These calculated values have been blurred a little, so none is exact

approximate HSE06 predicts that Cl on O's site next to N on O's site in α-Al2O3 has a thermodynamic +2/+1 level above the valence band of 1.07 eV.
approximate HSE06 gives C substituting for O with Hf on the Si sublattice as its nearest neighbour in quartz (SiO2) in P3221 (remark: C_O–Hf_Si(+3) has rearranged away from the named sites; C_O–Hf_Si(+3) may not be converged; C_O–Hf_Si(+2) may not be converged; the host may rearrange around C_O–Hf_Si(+2); the host may rearrange around C_O–Hf_Si(+3)) a E(+3/+2) − E_VBM of 0.9 eV.
approximate HSE06 predicts that the F-on-C substitution immediately neighbouring Si substituting for C in 4H-SiC has a +3/+1 level relative to the VBM of 0.86 eV.
approximate HSE06 predicts that the Ba_Hf-Mg_Hf pair in monoclinic HfO2 (remark: the host may rearrange around Ba_Hf–Mg_Hf(-2)) has a ε(-2/-4) referenced to the valence band edge of 2.63 eV.